Estimated by a model fitted to DFT

According to ML-predicted HSE06, the Re_Hf-W_Hf complex in polar orthorhombic HfO2 has a neutral complex dissociation energy of 0.25 eV.

At the estimated HSE06 level, a complex of a beryllium atom occupying a silicon site and a chlorine interstitial in 4H-SiC (P63mc) shows a binding energy (positive if they attract) (Fermi level at the conduction band's bottom) of 1.09 eV.

According to estimated HSE06, Ca on Ti's site next to a vacancy of Ti in anatase (TiO2) has an association energy for Ca_Ti(-2) + v_Ti(0) → Ca_Ti–v_Ti(-2) of 0.52 eV.

At the estimated HSE06 level, a complex of interstitial lithium and a zinc interstitial in wurtzite ZnO (remark: shallow levels aren't counted) shows a +3/+1 level, VBM-referenced of 2.28 eV.

According to ML-predicted HSE06, substitutional phosphorus on the oxygen sublattice beside calcium on the silicon site in α-quartz SiO2 (remark: shallow levels aren't counted) has a thermodynamic charge transition level (+3/+1) from the valence band of 1.77 eV.

At the ML-hybrid DFT (HSE06) level, Si on Ge's site next to vanadium (V, which isn't a vacancy) on Ge's site in diamond-cubic Ge (Fd-3m) (remark: shallow levels aren't counted) shows a trap level Et − Ev (1+/1−) of 0.4 eV.

According to estimated HSE06, a nearest-neighbor pair of Sn at a Ga site and Si on the Ga site in zinc-blende GaP has a binding energy of the complex formed via Si_Ga(+1) + Sn_Ga(+1) → Si_Ga–Sn_Ga(+2) of -0.31 eV.

According to ML-predicted HSE06, La on B's site next to interstitial C in h-BN (remark: shallow levels aren't counted) has a transition level for +1/0 relative to the VBM of 1.97 eV.

According to ML-estimated HSE06, the Se_As substitutional defect immediately neighbouring an extra N atom between lattice sites in zinc-blende GaAs (F-43m) has a binding energy (positive if they attract) (Se_As(+1) + N_i(-1) → Se_As–N_i(0)) of 0.69 eV.

According to surrogate HSE06, Ti at a site normally held by W adjacent to B occupying one W site in 2H-WSe2 (remark: shallow levels aren't counted) has an energy of the -2/-3 transition above the valence band top of 1.18 eV.

According to surrogate HSE06, P replacing a N atom next to substitutional Ta on the Al sublattice in wurtzite AlN has a fixed-charge binding energy (q = +2) of 0.29 eV.

At the ML-predicted r2SCAN level, F in interstitial configuration in Pt (fcc) shows a migration barrier of 1 eV.

At the ML-HSE06 level, the Mn_In-N_O complex in InGaZnO4 (P2/m) (an ordered alloy) shows a charge-neutral pair binding energy of 0.08 eV.

At the ML-predicted r2SCAN level, the 0 state of the interstitial C atom in Al2O3 (corundum) shows a migration barrier of 2.94 eV.

At the ML-estimated HSE06 level, the O vacancy and an extra Cr atom between lattice sites side by side in β-Ga2O3 shows a neutral complex dissociation energy of 0.75 eV.

At the surrogate r2SCAN level, interstitial P diffusion in Y2O3 (Ia-3) (bixbyite, charge +1) shows a kinetic barrier to long-range diffusion of 1.59 eV.